Machine-learning estimates, not calculations

TiO2 (I41/amd), As migration by the interstitial mechanism, anatase, charge +3
functional: estimated hybrid DFT (HSE06)
migration barrier: 1.48 eV

AlAs (F-43m), Sn migration by the interstitial mechanism, zinc-blende, charge -2
functional: ML-predicted DFT (r2SCAN)
migration barrier: 1.25 eV

SiGe (F-43m), Ni migration by the interstitial mechanism, ordered zinc-blende, charge 0
functional: ML-predicted hybrid DFT (HSE06)
migration barrier: 0.55 eV

YAG (Ia-3d, #230), diffusion of interstitial Fe, garnet, 1+ charge state
functional: ML-predicted DFT (r2SCAN)
migration barrier: 0.52 eV

Ge (Fd-3m), Au migration by the vacancy mechanism, diamond-cubic, on Ge's site, paired with a vacancy of Ge, charge +1
functional: estimated DFT (r2SCAN)
migration barrier: 0.88 eV

zinc selenide (F-43m, #216), diffusion of interstitial Sb, zinc-blende, 2+ charge state
functional: estimated DFT (r2SCAN)
migration barrier: 0.93 eV

alumina (R-3c, #167), diffusion of interstitial P, corundum, 1+ charge state
functional: ML-DFT (r2SCAN)
migration barrier: 1.94 eV

InGaAs2 (P-4m2), F migration by the vacancy mechanism, ordered zinc-blende, on As's site, paired with a vacancy of As, charge +3
functional: estimated DFT (r2SCAN)
migration barrier: 2.13 eV